Q: What does ML-r²SCAN give for Mg on ZnO(10-10)?
A: The interfacial energy is -6.08 J/m^2.

Q: What does ML-r²SCAN give for the H-terminated diamond(110)/RhSn interface?
A: The interfacial energy is 0.15 J/m^2.

Q: What does ML-r²SCAN give for the AlN(10-10)/CaAg interface?
A: The interfacial energy is 1.38 J/m^2.

Task: estimate the ML-r²SCAN result for Ba on ZnO(0001).
Answer: interfacial energy -2.91 J/m^2

Task: estimate the ML-r²SCAN result for the InAlP<sub>2</sub>(001)/CoGa interface.
Answer: interfacial energy 0.77 J/m^2

Q: What does ML-r²SCAN give for the Ga<sub>2</sub>AsSb(001)/LaH<sub>2</sub> interface?
A: The interfacial energy is -0.79 J/m^2.

Task: estimate the ML-r²SCAN result for the Si(111)/NiSb<sub>2</sub> interface.
Answer: interfacial energy 0.54 J/m^2

Task: estimate the ML-r²SCAN result for the CdSe(000-1)/CoSi interface.
Answer: interfacial energy 1.86 J/m^2

Q: What does ML-r²SCAN give for the ZnSe(110)/V<sub>3</sub>Pt interface?
A: The interfacial energy is 1.26 J/m^2.

Task: estimate the ML-r²SCAN result for the diamond(110)/Pd interface.
Answer: interfacial energy 3.78 J/m^2

Q: What does ML-r²SCAN give for the InAlP<sub>2</sub>(001)/RhSi interface?
A: The interfacial energy is 1.23 J/m^2.

Task: estimate the ML-r²SCAN result for AuAl2 on Si(111), with segregated Ge.
Answer: interfacial energy 0.85 J/m^2

Task: estimate the ML-r²SCAN result for the H-terminated diamond(100)/CuGa<sub>2</sub> interface.
Answer: interfacial energy 0.91 J/m^2

Q: What does ML-r²SCAN give for the ZnO(0001)/Hf<sub>2</sub>Ga<sub>3</sub> interface?
A: The interfacial energy is -2.84 J/m^2.

Task: estimate the ML-r²SCAN result for the AlN(10-10)/TaMoN interface.
Answer: interfacial energy 1.06 J/m^2

Task: estimate the ML-r²SCAN result for Zr2Si on 6H-SiC(000-1).
Answer: interfacial energy 1.60 J/m^2